# Values estimated by a neural network

formula  theory  remark  ideal work of separation [J m⁻²]
α-Ti₃SiC₂(0001)/palmierite-type Ba₃V₂O₈(0001) junction  ML-r2SCAN+rVV10  this method failed a lab check  1.35